These calculated values have been blurred a little, so none is exact

[approximate HSE] monoclinic HfO2, Ba_Hf-Y_Hf pair (remark: Ba_Hf–Y_Hf(-1) has rearranged away from the named sites; the host may rearrange around Ba_Hf–Y_Hf(-1); the host may rearrange around Ba_Hf(0)): complex binding energy for (Ba_Hf-Y_Hf)⁻¹ from Ba_Hf⁰ + Y_Hf⁻¹ (energy cost of separating the pair) = 0.43 eV